{"formula": "Cr(110) on MgO(001) (rock salt structure)", "xc": "ML-r2SCAN+rVV10", "remark": "this method failed a lab check", "ideal work of separation (W_sep) [J/m^2]": 0.92}
{"formula": "Y₈In₇PbAs₁₅S", "sg": "Cm", "xc": "ML-HSE06", "estimated electronic band gap [eV]": 0.26}
{"formula": "Sr4ZrSn5O16", "sg": "Cm", "xc": "ML-r²SCAN", "hole mass [m₀]": 3.6}
{"formula": "YPd2Sr", "sg": "Pnma", "case": "Pd and Sr on each other's sites, charge: 0", "xc": "ML-r²SCAN", "defect formation energy E_form of a closely spaced antisite pair [eV]": 3.02}